At the ML-r²SCAN + SOC level, ScCaKBr$_6$ (space group P312) shows a r2SCAN-calculated gap including spin-orbit effects of 3.6 eV. According to ML-r²SCAN+U, FeMo$_2$O$_{10}$P$_2$ (space group C2/c) has a κ$_{min}$ of 1.4 W/mK.